At the ML-r2SCAN level, a neutral Y vacancy in YRu2Ge2 (I4/mmm) (Y-rich) shows a formation energy of 4.8 eV.
According to ML-r2SCAN, a neutral Mg vacancy in MgWO4·H2O (Pnma) (Mg-rich) has a formation energy of 10.3 eV.